Properties predicted by machine learning for possibly hypothetical materials

Compound & Symmetry & System & Method & Remark & Result \\
\hline
Co$_{2}$AlC & P4/mmm & - & ML-r2SCAN & - & mean linear thermal expansion at 300 K 8.7 ppm/K \\
Cs12Ga7Ni & Pca21 & - & ML-r²SCAN+rVV10 & - & shear modulus 4.69 GPa \\
tetragonal DyBi$_2$O$_4$I & P4/mmm & Pd incorporated on the Dy sublattice & ML-r²SCAN with HSE06 band edges & further charges may be stable; 4f levels left out & transition level above valence band (0/-1) 0.79 eV \\
amorphous As63Ca25Sc12 oxynitride with 58% N & - & - & ML-r²SCAN with HSE06's shift & a learned potential made the glass; this method failed a lab check & predicted Tauc gap 3.34 eV \\
monolayer TiS3 on Bi(01-12) & - & - & ML-r²SCAN+rVV10 & - & unrelaxed work of separation 0.38 J/m² \\
Be$_{8}$Cd$_{8}$Sn$_{16}$BiP$_{31}$ & P1 & (001) surface & ML-RPBE & - & adsorption energy of O by RPBE 0.06 eV \\
Cu$_{11}$CoAg$_{4}$S$_{16}$ & P$\bar{4}$ & - & ML-r²SCAN+rVV10 & - & shear modulus 16.0 GPa \\
NaAlCrSbTe5 & P-3m1 & - & ML-r²SCAN+rVV10 & - & mean lattice thermal conductivity with one isotope of each element at 300 K by the Boltzmann equation in r2SCAN 1.96 W/(m K) \\
amorphous HfSiO$_{4}$/crystalline Hf$_{3}$WC$_{4}$ interface, with 4.5 interfacial O atoms per nm² & - & - & ML-r2SCAN & a learned potential made the glass & unrelaxed work of separation 2.19 J/m² \\
Ca$_{3}$Fe$_{3}$SbRu$_{2}$O$_{14}$ & P321 & (10$\bar{1}$0) surface & ML-r²SCAN+U+rVV10 & - & ionization potential 5.46 eV \\
Pd$_{4}$Tl$_{3}$ & C2/c & (31$\bar{3}$) surface & ML-RPBE & - & surface energy 0.54 J/m2 \\
KYGeSe$_{3}$ & P2$_{1}$/m & - & ML-r²SCAN+rVV10 & - & hole mass 0.97 m_e \\
SrLaZnAmO$_{5}$ & Fmmm & - & ML-HSE06 & - & predicted band gap 2.69 eV \\
Cd$_{0.9375}$Mg$_{0.0625}$S$_{0.0625}$Se$_{0.9375}$/In$_{x}$Al$_{1-x}$As (x = 0.4375), strained to GaAs (001) & - & - & ML-HSE06+SOC & this method failed a lab check & electron barrier from the first layer into the second 0.84 eV \\
Na$_{2}$LaAlS$_{4}$ & I$\bar{4}$2m & - & ML-rev-vdW-DF2 & - & predicted band gap 2.33 eV \\
CsGaPo2 & I4/mcm & - & ML-HSE06 & - & predicted band gap 1.13 eV \\